Estimates, from a fitted model

Each compound, then its ML-estimated band gap [eV]
Ba₀.₈Sr₀.₂ZrO₃, 4.96
NaMgAs0.87V0.13O4, 4.28
Na₄PtSe₂S, 1.87
I-4 Ag1.48Cu0.37Zn1.1SnS4.1, 1.67
RbNaO, 3.07
Ba₆Al₃.₆Fe₀.₄B₁₄O₃₃, 3.29
AgGaGe₀.₃₇Si₀.₆₃S₄, 3.18
Cu2SnSe4Pd, 0.79
Rb₀.₉₂K₀.₀₈Cl, 8.13
AlInO₃, 4.30
Rb₂NaBiBr₆, 2.52
Sr₂P₂Se₂O₁₁, 5.14
Mg₂InAgS₄, 2.81
La₂EuTi₃O₁₀, 2.38
Na₃PrSb₁.₉As₀.₁, 0.72
Sn₀.₆₇Ca₀.₃₃S, 1.28
As₀.₁₁GaN₀.₈₉, 2.39
LaH2BrO2, 5.77
Ba₃Tl₂SiTe₃Se₉, 1.48
Al₀.₉F₃Ga₀.₁, 10.89
SrGeN₂, 3.36
Al₆.₉₅Fe₀.₀₅Te₁₀, 1.78
Cu₀.₀₃Cd₀.₉₇O, 2.42
Ga5C2Br9, 3.53
Ag₃ISe, 0.74
Ba₂Ca₁.₉₆Sr₀.₀₄Sb₂O, 1.04
RhPrCo₃P₁₂, 0.27
Al2CoS1.88Bi0.12O2, 2.15
K₂Pt₀.₉₂O₀.₀₈Cl₆, 2.10
RbScGe₃O₈, 5.06
Cd₂Ti₃O₈, 3.24
CsZnSbSe₃, 1.86